| Crystal | Space group | Method | Daylight through a 10 nm film [%] |
|---|---|---|---|
| LaGaCu2Zn | I-4m2 | ML-r2SCAN | 30.6 |
| Ba3Ag2Ti | Cmmm | ML-r2SCAN | 41.5 |
| Y2Pt4Zn3 | Cmce | ML-r2SCAN | 25.8 |
| Fe6PdPt | Cmmm | ML-r2SCAN | 25.0 |